Estimates for ideal, clean interfaces

## RbDyO2(10-14) [R-3m] covered by AuSn(0001) [P6_3/mmc]
surrogate r2SCAN+rVV10 results
remark: this method failed a lab check: work of separation
work of separation: 0.86 J/m²

## KAuO2(011) [Pmmm] covered by PbTe(110) [Fm-3m]
surrogate r2SCAN+rVV10 results
work of separation: 0.57 J/m²

## Pt3Sn(111) on BN(0001) (layered boron nitride structure)
surrogate r2SCAN+rVV10 results
remark: this method failed its lab check
work of separation: 0.44 J/m²

## MgBe2N2(0001) [P-3m1] covered by Ba5Nb4O15(0001) [P-3m1]
surrogate r2SCAN+rVV10 results
work of separation: 0.92 J/m²

## CuS2(110) [Pa-3] covered by RhSi(110) [P2_13]
surrogate r2SCAN+rVV10 results
work of separation: 1.59 J/m²

## Fe3Si(111) [Fm-3m] covered by TiAlN2(001) [P4/mmm] [rock salt (100)]
surrogate r2SCAN+rVV10 results
work of separation: 3.56 J/m²

## AgAlTe2(101) [I-42d] covered by C(0001) [P6_3/mmc]
surrogate r2SCAN+rVV10 results
remark: this method failed a lab check: work of separation
work of separation: 0.25 J/m²

## Li(110) on top of SrF2(110)
surrogate r2SCAN+rVV10 results
remark: this method failed a lab check: a work of adhesion's change between two substrates
work of separation: 0.66 J/m²